Q: What does ML-hybrid DFT (HSE06) give for the (010) surface plane of CrCa17Ba9O27 [No. 8] (from the bulk band edges)?
A: The ionization potential (IP) is 2.82 eV.

Task: estimate the ML-r²SCAN+rVV10 result for the (101) surface of AgIn4AlTe8 [P1] (from the bulk band edges).
Answer: ionization potential (IP) 5.39 eV

Task: estimate the ML-r²SCAN+U result for the (10-2) surface plane of K2Fe(SeO4)2·6H2O [No. 14] (from the bulk band edges).
Answer: ionization potential (IP) 4.66 eV

Q: What does ML-r²SCAN+U give for the (112) surface plane of NiLiAsO4 [No. 91] (from the bulk band edges)?
A: The ionization potential (IP) is 7.21 eV.

Q: What does ML-hybrid DFT (HSE06) give for the (210) surface of ZnO [Fm-3m] (from the bulk band edges)?
A: The ionization potential (IP) is 6.28 eV.

Task: estimate the ML-DFT (r2SCAN) result for the (110) surface plane of UEr2S5 [No. 62] (from the bulk band edges) (remark: 4f levels left out).
Answer: ionization potential (IP) 4.98 eV

Q: What does ML-hybrid DFT (HSE06) give for the (001) surface plane of Gd2TeSe2 [No. 71] (from the bulk band edges)?
A: The ionization potential (IP) is 6.33 eV.

Task: estimate the ML-DFT (r2SCAN) result for the (130) surface plane of CuTb2KSe4 [No. 63] (from the bulk band edges) (remark: 4f levels left out).
Answer: ionization potential (IP) 4.39 eV

Q: What does ML-r²SCAN+rVV10 give for the (201) surface plane of Sn5SrBr12 [No. 12] (from the bulk band edges)?
A: The ionization potential (IP) is 6.29 eV.

Task: estimate the ML-DFT (r2SCAN) result for the (001) surface plane of Ag2As3 [No. 12] (from the bulk band edges).
Answer: ionization potential (IP) 4.63 eV

Task: estimate the ML-hybrid DFT (HSE06) result for the (100) surface plane of Mo3Ba2O10 [No. 12] (from the bulk band edges).
Answer: ionization potential (IP) 5.17 eV

Q: What does ML-DFT (r2SCAN) give for the (13-3) surface of PbFe2(P2O7)2 [P-1] (from the bulk band edges)?
A: The ionization potential (IP) is 8.27 eV.